Te-site vanadium in HgZnTe2 (P-1, triclinic) (in the growth regime where the defect forms most readily) was studied in ML-r2SCAN+rVV10 with HSE06 band edges (remark: further charges may be stable), where its ΔHf (EF = E_VBM + Eg/2) equals 2.51 eV. Within ML-HSE06 with spin-orbit coupling where it matters, over all directions, C14H16N2O6S2 (P21/c) (carriers: electrons) is found to have an average electron effective mass of 4.5 m₀.